# Approximate values from a learned model (not first-principles results)

When a Te_Se center in Cd2ZnSe3 (space group #36) is calculated with ML-HSE (remark: further charges may be stable), the transition level above valence band (0/-1) is 2.43 eV.